Surrogate-model predictions (not first-principles results)

zirconium vanadium chloride ZrVCl<sub>6</sub> in P1
functional: ML-r²SCAN+rVV10
remark: without LO-TO splitting
top optical phonon: 355 cm⁻¹

zinc nickel germanide Zn<sub>4</sub>NiGe in Immm
functional: ML-DFT-r2SCAN
plasma frequency: 6.03 eV

YbBi<sub>2</sub>O<sub>4</sub>Br in Pnma, vacancy-mediated oxygen self-diffusion, ion charge: 1, path: the easiest
functional: ML-HSE06 on a learned potential's paths
migration barrier: 0.61 eV

strontium platinum telluride Sr<sub>3</sub>PtTe<sub>4</sub> in Pmn2<sub>1</sub>
functional: ML-DFT-r2SCAN
plasma frequency: 1.24 eV

amorphous Zn80Co11Si9 oxide
functional: ML-DFT-r2SCAN
remark: a learned potential made the glass
static dielectric constant: 11.7

barium samarium copper sulfide BaSmCuS<sub>3</sub> in Cmcm, (0 0 1) surface plane
functional: ML-r²SCAN+D4
surface energy: 0.67 J/m²

potassium zinc tin telluride K<sub>2</sub>ZnSnTe<sub>4</sub> in I-42m, neutral tellurium vacancy defect (VTe), Te-rich
functional: ML-r²SCAN+rVV10
defect formation energy: 1.46 eV

NdRh2Al3 in #191, V_Al^0, Al-rich limit
functional: ML-DFT-r2SCAN
defect formation energy: 2.39 eV

Mn3Cd4SnO12 in P21
functional: ML-r²SCAN+U
hole mass: 4.3 m_e

barium zinc fluoride BaZnF<sub>5</sub> in Immm, (0 1 0) surface plane
functional: ML-DFT-PBEsol
work function: 7.14 eV

K<sub>8</sub>Ti<sub>8</sub>Cd<sub>6</sub>Te<sub>5</sub>S<sub>32</sub> in P-1
functional: ML-DD-RSH-CAM
predicted band gap: 2.43 eV

sodium yttrium neptunium oxide Na<sub>2</sub>YNpO<sub>6</sub> in P2<sub>1</sub>/c
functional: ML-DFT-r2SCAN
remark: without LO-TO splitting
top optical phonon: 777 cm⁻¹